ML-r2SCAN predicts that Zr2S3 [Cc] has an estimated band gap of 0.00 eV.
an ML model of the study of adsorption in HSE06 (starting from r²SCAN's structures) predicts that the (001) face of orthorhombic Li<sub>2</sub>CoN [Immm] has an adsorption energy of CO by HSE06 of -0.77 eV.
ML-r2SCAN predicts that amorphous SiO2/HfO2 with an oxide layer of 50% La and 50% Yb (remark: a learned potential made the glass; this method failed a lab check; the HfO2 is largely crystalline) has a threshold shift of -0.468 V.
ML-r²SCAN+rVV10 predicts that orthorhombic CsAuTe [Cmcm] has a mean electron effective mass of 0.40 m_e.
ML-HSE06 predicts that a Sm substitutional on Mg in cordierite (Mg<sub>2</sub>Al<sub>4</sub>Si<sub>5</sub>O<sub>18</sub>) (remark: further charges may be stable; 4f levels left out) has a transition level above valence band (+1/0) of 5.65 eV.
ML-r2SCAN gives orthorhombic Y<sub>6</sub>Zr<sub>6</sub>NiAg<sub>5</sub>Bi<sub>3</sub> [Immm] a phonon-limited resistivity at 300 K of 131 μΩ cm.
ML-r2SCAN gives a tungsten contact to aluminum nitride (000-1) an interface energy of 3.38 J/m².
ML-r²SCAN with HSE06 band edges predicts that B on C's site in LiSr2C3H [P4/mbm] (remark: further charges may be stable) has a transition level above valence band (0/-1) of 0.20 eV.
ML-r2SCAN gives a Ni<sub>5</sub>Ga<sub>3</sub> contact to zinc telluride (110) an interface energy of 1.19 J/m².
ML-r2SCAN predicts that the (02-27) surface of LaMg3P3 [R-3] (from the bulk band edges) has an ionization energy of 4.38 eV.
ML-r2SCAN gives the (10-10) face of trigonal KTlCO<sub>3</sub> [P-3m1] a surface energy of 0.21 J/m2.
ML-r²SCAN with HSE06 band edges predicts that HfSi on F-terminated diamond(111) (remark: this method failed a lab check) has an electron barrier of 0.59 eV.
ML-r²SCAN with HSE06 band edges gives an In substitutional on Hf in tetragonal Hf<sub>3</sub>TiO<sub>8</sub> [I-42m] (growth conditions giving the lowest defect formation energy) (remark: further charges may be stable) a formation energy with Fermi level in mid gap of 0.32 eV.
ML-r²SCAN with HSE06 band edges gives the O self-interstitial in cubic NiLa<sub>2</sub>O<sub>4</sub> [Fd-3m] (remark: further charges may be stable) a transition level above valence band (+1/0) of 0.70 eV.
ML-r2SCAN predicts that tetragonal Sr<sub>3</sub>GeO<sub>5</sub> [P4/ncc] has a shear modulus of 43.5 GPa.
ML-r2SCAN gives the (001) face of monoclinic Cu<sub>14</sub>Ni<sub>9</sub>GePd<sub>16</sub> [C2/c] a work function of 4.83 eV.